Properties of Ga$_{2}$Ni$_{3}$O$_{12}$Si$_{3}$
ML-estimated elastic stiffness constant C12: 150 GPa

Properties of Ca2Nb2Cd4Ge2O15
ML-estimated elastic stiffness constant C12: 90 GPa